# Estimates from a network trained on simulations for materials that may not exist (not first-principles results)

When Mg5ZrRh6 (space group Cmmm, No. 65) is calculated with ML-r2SCAN, the formation energy is -0.6 eV per atom.
We ran ML-r2SCAN on La2MgZnGeO7 (space group C2, No. 5) and found that its shear modulus is 53 GPa.
When V3Mo2B6 (space group Cmmm) is calculated with ML-r2SCAN, the shear modulus is 225 GPa.
When the (1 0 3) surface of BaCu2BSe4 (space group I-42m, No. 121) is calculated with ML-r2SCAN, the surface energy is 0.3 J/m².
We ran ML-DD-RSH-CAM on lanthanum substituting for calcium in CaSO4 (space group Pnma, No. 62) (remark: further charges may be stable) and found that its transition level above valence band (+1/0) is 7.7 eV.
We ran ML-r2SCAN with HSE06's shift on melt-quenched amorphous 48.4Ta2O5-38.7MgO-12.9Lu2O3 (mol%) (remark: a learned potential made the glass; this method failed a lab check) and found that its estimated Tauc gap is 4.9 eV.
When melt-quenched amorphous Ta0.6Hf0.29La0.11O0.898N0.898 is calculated with ML-r2SCAN with HSE06's shift (remark: a learned potential made the glass; this method failed a lab check), the estimated Tauc gap is 3.2 eV.
When Hf5P2S4 in bilayer form is calculated with ML-r2SCAN+rVV10 (remark: this method failed a lab check), the work of separation is 0.39 J/m².
When MgGe2Se5 (space group R3, No. 146) is calculated with ML-r2SCAN+rVV10, the hole mass is 1.5 m_e.
We ran ML-r2SCAN on Mg5BeS6 (space group Pca2_1, No. 29) (remark: without LO-TO splitting) and found that its highest zone-center phonon frequency is 489 cm⁻¹.
When the (1 0 1) surface of Cu6PdSe8 (space group P-1, No. 2) is calculated with ML-r2SCAN, the surface energy is 0.3 J/m².
When niobium substituting for molybdenum in In2MoO4(TeO3)2 (space group P2_1/c, No. 14) (at the allowed chemical potentials that minimize its formation energy) is calculated with ML-r2SCAN+rVV10 with HSE06 band edges (remark: further charges may be stable), the formation energy with Fermi level in mid gap is 1.6 eV.
When Li4(C2)(CN2) (space group P4/mmm, No. 123) is calculated with ML-r2SCANh (remark: without LO-TO splitting), the highest zone-center phonon frequency is 2264 cm⁻¹.
When Na4Cu2BiP (space group Amm2) is calculated with ML-r2SCAN, the hole mass is 0.5 m_e.
We ran ML-HSE06+SOC on an In0.125Ga0.875P/Hg0.1875Zn0.8125S0.375Se0.625 heterostructure, (001) orientation, at the in-plane lattice constant of GaAs (remark: this method failed a lab check) and found that its hole barrier from the first layer into the second is 0.5 eV.
We ran ML-r2SCAN+rVV10 on the (11-20) surface of LaTi2 (space group P6/mmm, No. 191) and found that its work function is 3.4 eV.
When the (1 1 1) surface of Ir3GeC (space group Pm-3m, No. 221) is calculated with ML-r2SCAN, the work function is 5.2 eV.
When C16H11Br3O2 (space group P-1) is calculated with ML-r2SCAN+rVV10, the mean electron effective mass is 6 electron masses.
When RbH3As4O12 (space group P1, No. 1) is calculated with ML-HSE06, the electronic permittivity is 2.7.
When Fd-3m SrPd2(111) on P-3m1 Ho2O2Se(0001) is calculated with ML-r2SCAN+rVV10 with HSE06 band edges (remark: this method failed a lab check; 4f levels left out), the electron barrier is 1.0 eV.
When the (0 0 1) surface of Y2Ir2Ga (space group Cmce, No. 64) is calculated with ML-r2SCAN, the work function is 3.0 eV.
When melt-quenched amorphous B52N28Ti20 (3.079 g/cc) is calculated with ML-r2SCAN+rVV10 (remark: a learned potential made the glass), the formation energy is -0.6 eV/atom.
We ran ML-r2SCAN on Sc2HfPd (space group P4/mmm, No. 123) and found that its estimated band gap is 0.0 eV.
When melt-quenched amorphous Si0.71La0.29O0.672N0.789 is calculated with ML-r2SCAN+rVV10 (remark: a learned potential made the glass), the Young's modulus is 121 GPa.
We ran ML-r2SCAN on the (120) surface of MoRu3P2 (space group Pmn21) and found that its work function is 4.6 eV.
When amorphous Si89Mg11 oxynitride with 59% N is calculated with ML-r2SCAN+rVV10 (remark: a learned potential made the glass), the formation energy is -1.8 eV/atom.
We ran ML-r2SCAN+rVV10 on Cr2S3 (space group P-1, No. 2) and found that its mean lattice thermal conductivity with one isotope of each element at 300 K by the Boltzmann equation in r2SCAN is 12 W/(m K).
When Mn2Co2PtSn (space group P-3m1) is calculated with ML-r2SCAN, the formation energy is -0.3 eV per atom.
We ran an ML model of a dielectric-dependent hybrid+SOC on a PbTiO3/CaZr0.75Ti0.25O3 heterostructure, (001) orientation, at the in-plane lattice constant of SrTiO3 (remark: this method failed a lab check) and found that its electron barrier from the first layer into the second is 1.2 eV.
We ran ML-r2SCAN+rVV10 on amorphous Se75W19Te6 oxide (remark: a learned potential made the glass) and found that its Young's modulus is 40 GPa.
We ran ML-r2SCAN on melt-quenched amorphous 76Bi2O3-24Ga2O3 (mol%) (remark: a learned potential made the glass) and found that its static dielectric constant is 23.
When PbI2 monolayer on a ZrSiS electrode is calculated with ML-r2SCAN+rVV10, the unrelaxed work of separation is 0.2 J/m².